Estimates, from a fitted model

# ML-estimated average atomic volume [Å³ per atom]; ML-estimated elastic modulus [GPa]; ML-estimated melting point [K]
cubic Sr1.5Yb0.05Er0.015F1.5 (strontium ytterbium erbium fluoride) (Fm-3m) is 23 53 1400
Na2ZrSi4H4O13 is 11.9 79 1100
Al0.34Ga0.66As (aluminum gallium arsenide) is 23 110 1500
Fe2Nb2O7F2 is 12.4 150 1500
Na5KH2O4 is 13.5 45 810
Tm3Si4Ni29B10 is 10.6 230 1600
Ca2Sn7H18S7 is 17.8 22 450
Ho2W4O11 (holmium tungsten oxide) is 12.2 200 2000
triclinic ScCr2Ag0.99K0.01H4O10 (P-1) is 11.4 49 800
As2Te3O12 is 14.2 73 940
SrCuAsHO5 is 12.2 90 1300
Sr2TeO5 is 13.9 150 1900
MgCu2SnSe4 (magnesium copper tin selenide) is 24 56 1100
Cs7Mg5H17 (cesium magnesium hydride) is 19.9 28 720
Rb6AlAs3 (rubidium aluminum arsenide) is 36 19 960
Pb7I2Br12 is 32 21 650
Co2Nb7O6 (cobalt niobium oxide) is 12.8 270 1900
MgAsF5 is 14.0 44 660
triclinic Na2Ce2TiSi0.2Ge0.8C2O12 (P-1) is 12.3 100 1400
PrGe3B is 18.1 110 1200
Na8SnO6 (sodium tin oxide) is 13.4 90 1400
Cs6Y5I21 (cesium yttrium iodide) is 46 16 1000
SPb2I2 is 35 26 820
HN2Ta is 10.3 190 1500